Surrogate-model predictions

estimated r2SCAN+rVV10 run on orthorhombic FeSe2 (101)/cubic ZnGa2O4 (100) finished: interface separation energy = 1.51 J m-2
estimated r2SCAN+rVV10 run on Ca(111) on NiSi(111) (MnP structure) (remark: this method has passed no lab check, and failed one on pairs that react) finished: work of interfacial separation per unit area = 2.52 J m-2
estimated r2SCAN+rVV10 run on mullite-type Bi2Al4O9 (001)/tetragonal SrTiN2 (001) finished: interface separation energy = 0.91 J m-2
estimated r2SCAN+rVV10 run on fcc Co (111)/half-Heusler YNiSb (100) (remark: this method failed a lab check: work of separation) finished: interface separation energy = 2.28 J m-2
estimated r2SCAN+rVV10 run on Pm-3m TiIr3(111) on P42/mnm TiO2(101) (remark: this method failed a lab check: work of separation) finished: interface separation energy = 2.22 J m-2
estimated r2SCAN+rVV10 run on tetragonal FePt (001)/δ-Ni2Si (001) finished: interface separation energy = 4.31 J m-2
estimated r2SCAN+rVV10 run on Pm-3m NdCd(110) on R-3c LaAlO3(11-20) (remark: this method failed a lab check: work of separation) finished: interface separation energy = 1.79 J m-2
estimated r2SCAN+rVV10 run on cubic Li2S (110)/tetragonal BaTiO3 (210) finished: interface separation energy = 0.94 J m-2